# Surrogate-model predictions (not first-principles results)

Q: What does ML-r2SCAN+rVV10 give for bilayer MnS2 (remark: this method failed a lab check)?
A: The work of separation is 0.301 J/m2.

Q: What does ML-r2SCAN+rVV10 give for double-layer NbOCl2 (remark: this method failed a lab check)?
A: The work of separation is 0.218 J/m2.

Q: What does ML-r2SCAN+rVV10 give for bilayer ScNH3F3 (remark: this method failed a lab check)?
A: The work of separation is 0.500 J/m2.

Q: What does ML-r2SCAN+rVV10 give for double-layer GaSnS (remark: this method failed a lab check)?
A: The work of separation is 0.275 J/m2.

Q: What does ML-r2SCAN+rVV10 give for double-layer PbAs2Se4 (remark: this method failed a lab check)?
A: The work of separation is 0.323 J/m2.

Task: estimate the ML-r2SCAN+rVV10 result for bilayer InCd2S4 (remark: this method failed a lab check).
Answer: work of separation 0.361 J/m2

Task: estimate the ML-r2SCAN+rVV10 result for double-layer CaPTe3 (remark: this method failed a lab check).
Answer: work of separation 0.250 J/m2

Task: estimate the ML-r2SCAN+rVV10 result for double-layer InCl3 (remark: this method failed a lab check).
Answer: work of separation 0.170 J/m2